Ca2TeS (P4/mmm), at 300 K by ML-DFT (r2SCAN) -> isotopically pure lattice thermal conductivity 6.1 W/(m K)